Approximate values from a learned model for known or invented materials (not simulated directly)

According to ML-r2SCAN meta-GGA, Ag3BSe4 (Pmn21) has a Drude plasma frequency of 2.45 eV. At the ML-r2SCAN meta-GGA level, Ga7Zn3 (C2/m, No. 12) shows a Drude plasma frequency of 9.54 eV. At the ML model of a dielectric-dependent hybrid + SOC level, the Sr0.5Pb0.5Zr0.25Ti0.75O3/BaxSr1−xTiO3 (x = 0.5) heterojunction, strained to La0.5Y0.5Sc0.75Lu0.25O3 (001) (remark: this method failed a lab check) shows a VBO (Sr0.5Pb0.5Zr0.25Ti0.75O3 relative to Ba0.5Sr0.5TiO3) of 0.51 eV. According to ML-r2SCAN meta-GGA, Mn2RuF8 (C2/m) has a compression modulus of 69 GPa.